Neural-network predictions

Task: estimate the ML-r²SCAN+rVV10 result for SrIn2S2 (P63/mmc) (at 300 K).
Answer: lattice component of thermal diffusivity 1.79 mm²/s

Q: What does ML-r²SCAN+rVV10 give for Sr3Mg2Cu2Sb4 (P-3m1) (at 300 K)?
A: The lattice component of thermal diffusivity is 2.61 mm²/s.

Task: estimate the ML-r²SCAN+rVV10 result for BaCaZnP2 (Cmc21) (at 300 K).
Answer: lattice component of thermal diffusivity 1.65 mm²/s

Q: What does ML-r2SCAN meta-GGA give for YFeWO6 (P-31c) (at 300 K)?
A: The lattice component of thermal diffusivity is 2.04 mm²/s.

Task: estimate the ML-r2SCAN meta-GGA result for SrAlGeN3 (P21) (at 300 K).
Answer: lattice component of thermal diffusivity 6.6 mm²/s

Task: estimate the ML-r2SCAN meta-GGA result for YAgW2O8 (P-1) (at 300 K).
Answer: lattice component of thermal diffusivity 0.68 mm²/s

Task: estimate the ML-r²SCAN+rVV10 result for Sr2P2O6 (P21/c) (at 300 K).
Answer: lattice component of thermal diffusivity 1.58 mm²/s

Q: What does ML-r²SCAN+rVV10 give for In4GeAs2Te (I-42m) (at 300 K)?
A: The lattice component of thermal diffusivity is 6.8 mm²/s.

Task: estimate the ML-r2SCAN meta-GGA result for Na2Sc2TiSe6 (C2/m) (at 300 K).
Answer: lattice component of thermal diffusivity 1.24 mm²/s

Q: What does ML-r²SCAN+U give for BaNiSeO6 (P312) (at 300 K)?
A: The lattice component of thermal diffusivity is 4.7 mm²/s.

Q: What does ML-r2SCAN meta-GGA give for ordered Mg0.5Cd0.5As2 (P2221) (at 300 K)?
A: The lattice component of thermal diffusivity is 2.19 mm²/s.

Task: estimate the ML-r2SCAN meta-GGA result for Tl2PbO3 (Pnma) (at 300 K).
Answer: lattice component of thermal diffusivity 0.69 mm²/s

Task: estimate the ML-r²SCAN+rVV10 result for AISe (AgInSe2) (I-42d) (at 300 K).
Answer: lattice component of thermal diffusivity 0.42 mm²/s

Q: What does ML-r2SCAN meta-GGA give for Dy2Mo3O12 (P-4b2) (at 300 K)?
A: The lattice component of thermal diffusivity is 0.61 mm²/s.

Task: estimate the ML-r2SCAN meta-GGA result for LiB2OsO6 (P21/c) (at 300 K).
Answer: lattice component of thermal diffusivity 2.48 mm²/s

Q: What does ML-r2SCAN meta-GGA give for Tl2HOF3 (R-3m) (at 300 K)?
A: The lattice component of thermal diffusivity is 0.41 mm²/s.

Q: What does ML-r2SCAN meta-GGA give for CePH (P63/mmc) (at 300 K)?
A: The lattice component of thermal diffusivity is 8.9 mm²/s.

Task: estimate the ML-r2SCAN meta-GGA result for AgSbF6 (R-3) (at 300 K).
Answer: lattice component of thermal diffusivity 0.381 mm²/s

Task: estimate the ML-r²SCAN+U result for FrNa7V8O24 (P21/c) (at 300 K).
Answer: lattice component of thermal diffusivity 0.45 mm²/s

Q: What does ML-r2SCAN meta-GGA give for CsSbO2 (Pbcm) (at 300 K)?
A: The lattice component of thermal diffusivity is 1.23 mm²/s.

Q: What does ML-r²SCAN+U give for SrNiP2O7 (P-1) (at 300 K)?
A: The lattice component of thermal diffusivity is 1.09 mm²/s.

Q: What does ML-r2SCAN meta-GGA give for Na3Cr2TiS6 (C2/m) (at 300 K)?
A: The lattice component of thermal diffusivity is 2.17 mm²/s.

Task: estimate the ML-r2SCAN meta-GGA result for SbAs2O4F (P32) (at 300 K).
Answer: lattice component of thermal diffusivity 0.51 mm²/s

Q: What does ML-r2SCAN meta-GGA give for SrAl(BO3)F2 (P-62c) (at 300 K)?
A: The lattice component of thermal diffusivity is 0.78 mm²/s.